Estimates from a network trained on simulations for materials that may not exist

ML-DFT-r2SCAN run on Ni7GeAs2 (I4/mmm) finished: interband ε2 (5 eV) = 7.1